formula  space group  system  theory  result
LiInN  P-6m2  carriers: holes  ML-HSE06 with spin-orbit coupling where it matters, averaged at 300 K, over all directions  average hole effective mass (HSE06) 0.47 mₑ
Sr₂SnSe₄  P2₁/m, #11  -  ML-r2SCAN+rVV10  hole effective mass m_h* 0.65 mₑ
Fr₂RbMnF₆  I4/mmm, #139  -  ML-r2SCAN+U  hole effective mass m_h* 6.5 mₑ
NiAlAuO₄  P1̄, #2  -  ML-r2SCAN+U  hole effective mass m_h* 2.01 mₑ
Ba₅Nb₃O₃F₂₀  P6₃/m, #176  -  ML-r2SCAN meta-GGA  hole effective mass m_h* 25.8 mₑ
La10Zn6O21  P21  -  ML-r2SCAN+U  hole effective mass m_h* 2.62 mₑ
C₁₇H₁₂N₂  P1̄, #2  -  ML-HSE06 with spin-orbit coupling where it matters, averaged at 300 K, over all directions  average hole effective mass (HSE06) 5.8 mₑ
KLaTeBr₂  Pnma, #62  -  ML-r2SCAN+rVV10, without spin-orbit coupling, averaged at 300 K, over all directions  mean hole effective mass m_h* 1.62 mₑ
KSr₂AtO₆  R3̄, #148  -  ML-r2SCAN meta-GGA  hole effective mass m_h* 4.3 mₑ
K₂LiInBi₂  Ibam, #72  -  ML-r2SCAN+rVV10  hole effective mass m_h* 0.52 mₑ
HfZnPN  R3̄m, #166  -  ML-r2SCAN meta-GGA  hole effective mass m_h* 0.39 mₑ
LaPuN₂I  P2₁/m, #11  -  ML-r2SCAN meta-GGA  hole effective mass m_h* 6.3 mₑ
K₃Tl₂I₅  C2/m, #12  -  ML-r2SCAN+rVV10  hole effective mass m_h* 2.05 mₑ
MnCd₃IBr₃Cl₄  Cmc2₁, #36  -  ML-r2SCAN+U+rVV10  hole effective mass m_h* 2.89 mₑ
Y4Al4O11  Pm  carriers: holes  ML-HSE06 with spin-orbit coupling where it matters, averaged at 300 K, over all directions  average hole effective mass (HSE06) 0.72 mₑ
Ga₆FeO₁₂  P1̄, #2  -  ML-r2SCAN+U  hole effective mass m_h* 5.4 mₑ
RbZnInAs₂  Cmme, #67  -  ML-r2SCAN+rVV10  hole effective mass m_h* 0.53 mₑ
Zn₁₂TiGe₅O₂₄  P1, #1  -  ML-r2SCAN meta-GGA  hole effective mass m_h* 5.3 mₑ
Rb₂CdO₂  Pbcn, #60  -  ML-r2SCAN meta-GGA  hole effective mass m_h* 7.1 mₑ
Gd₂WO₆  P2₁2₁2₁, #19  -  ML-r2SCAN+U  hole effective mass m_h* 11.5 mₑ
ErYO2(SeO4)  I41cd  -  ML-r2SCAN+rVV10  hole effective mass m_h* 2.44 mₑ
C₃₂H₂₀Cl₄Tl₂S₂O₈  C2/m, #12  -  ML-r2SCAN+rVV10  hole effective mass m_h* 5.6 mₑ
CdZnSe2  P-4m2  -  ML-r2SCAN+rVV10  hole effective mass m_h* 0.65 mₑ
AgFeZr₂F₁₁  Pm, #6  -  ML-r2SCAN+U  hole effective mass m_h* 45 mₑ
CaCdVO₄  Cmcm, #63  -  ML-r2SCAN meta-GGA  hole effective mass m_h* 6.6 mₑ
Ba₂CeSe₆  P4₂/nmc, #137  -  ML-r2SCAN+rVV10  hole effective mass m_h* 1.08 mₑ
TiGeSe₃  Pnma, #62  -  ML-HSE06 with spin-orbit coupling where it matters, averaged at 300 K, over all directions  average hole effective mass (HSE06) 0.61 mₑ
Li₁₆Zr₃TiPt₄O₂₄  C2, #5  -  ML-r2SCAN meta-GGA  hole effective mass m_h* 4.5 mₑ
NbSb₃(PO₄)₆  R3, #146  -  ML-r2SCAN meta-GGA  hole effective mass m_h* 9.0 mₑ
La2YInO6  Ia-3  -  ML-r2SCAN, averaged at 300 K, over all directions  mean hole effective mass m_h* 3.03 mₑ
Al₂Zn₃Fe₂Bi₂O₁₂  C2/m, #12  -  ML-r2SCAN+U  hole effective mass m_h* 3.2 mₑ
K2Rb14Cd3Te7F50  P-1  -  ML-r2SCAN meta-GGA  hole effective mass m_h* 19.0 mₑ